A fitted model's guesses for possibly hypothetical materials (not calculations).

We ran ML-r2SCAN with HSE06 band edges on the ErH₂/CdSe (0001) contact (remark: this method failed a lab check; 4f levels left out) and found that its electron barrier is -0.5 eV.
When amorphous Si$_{0.66}$Ti$_{0.34}$O$_{1.38}$N$_{0.41}$ is calculated with an ML model of a learned potential, the density is 2.9 g/cm³.